Rough figures, taken from calculations and perturbed at random.

[approximate r2SCAN+rVV10] The ideal work of separation for RuAl(110) on PtCoO2(01−12) (delafossite structure) (remark: this method failed its lab check) is about 3.8 J m-2.
The approximate r2SCAN+rVV10 data give the ideal work of separation for Ia-3 Y2O3(110) on F-43m SiC(110) as about 1.84 J m-2.
Next is a tetragonal GeO2 (110)/tetragonal AlInAs2 (100) [zincblende (110)] stack, where approximate r2SCAN+rVV10 puts the ideal work of separation at 0.5 J m-2.
In the approximate r2SCAN+rVV10 description of a cubic Cu3VS4 (110)/zinc-blende ZnTe (110) stack, the ideal work of separation is about 0.67 J m-2.
For the ideal work of separation of a MAX-phase Ti2AlN (0001)/cuprite Cu2O (111) stack (remark: this method failed a lab check: work of separation), approximate r2SCAN+rVV10 yields about 5.02 J m-2.
In this work, the ideal work of separation for an orthorhombic La4O4Se3 (110)/trigonal Nd2O2Se (01-11) stack at the approximate r2SCAN+rVV10 level is 1.00 J m-2.
With exchange and correlation described by approximate r2SCAN+rVV10, the ideal work of separation for a cubic GaN (110)/cubic SiC2N4 (110) stack is about 0.2 J m-2.
The approximate r2SCAN+rVV10 ideal work of separation for Fm-3m TiN(100) on I41/amd Sn(101) is about 1.0 J m-2.
For the Mg(OH)2 bilayer, the W_sep at the approximate r2SCAN+rVV10 level of theory is 0.7 J m-2.
Within approximate r2SCAN+rVV10, the ideal work of separation for a film of Pb (111) on bixbyite-type In2O3 (110) (remark: this method failed a lab check: a work of adhesion's change between two substrates) comes to 1.14 J m-2.
